{"compound": "monoclinic TaTe₅", "space_group": "#10", "method": "ML-r2SCAN+rVV10", "bulk modulus B0 [GPa]": 27.0}
{"compound": "Zn4Sb2O9", "space_group": "P-3c1", "method": "ML-r2SCAN", "bulk modulus B0 [GPa]": 173}